Estimated by a model fitted to DFT

{"compound": "4H-silicon carbide", "space_group": "P6₃mc, No. 186", "system": "H interstitial defect next to a Ga-on-C substitution", "method": "estimated HSE06", "remark": "shallow levels aren't counted", "(1+/0) donor level above the valence band [eV]": 0.55}